CoSi<sub>2</sub>(110)/monolayer antimonene / ML-r2SCAN+rVV10 / rigid work of separation 1.36 J m-2
TaC(100)/monolayer WSi<sub>2</sub>N<sub>4</sub> / ML-r2SCAN+rVV10 / rigid work of separation 0.44 J m-2
V(110)/monolayer WSe<sub>2</sub> / ML-r2SCAN+rVV10 / rigid work of separation 1.48 J m-2
monolayer SnO on Rh(100) / ML-r2SCAN+rVV10 / rigid work of separation 2.68 J m-2
monolayer Sb2Te3 on CoSi2(111) / ML-r2SCAN+rVV10 / rigid work of separation 0.66 J m-2
monolayer arsenene on Ti(10-11) / ML-r2SCAN+rVV10 / rigid work of separation 5.30 J m-2
VN(100)/monolayer ZrSe<sub>2</sub> / ML-r2SCAN+rVV10 / rigid work of separation 0.73 J m-2
TiS<sub>2</sub>/monolayer MoS<sub>2</sub> / ML-r2SCAN+rVV10 / rigid work of separation 0.28 J m-2
monolayer GaS on graphite / ML-r2SCAN+rVV10 / rigid work of separation 0.28 J m-2
Cr(100)/monolayer Sb<sub>2</sub>Te<sub>3</sub> / ML-r2SCAN+rVV10 / rigid work of separation 4.48 J m-2
Bi(0001)/monolayer SnS<sub>2</sub> / ML-r2SCAN+rVV10 / rigid work of separation 0.32 J m-2
Al(110)/monolayer MoSi<sub>2</sub>N<sub>4</sub> / ML-r2SCAN+rVV10 / rigid work of separation 0.28 J m-2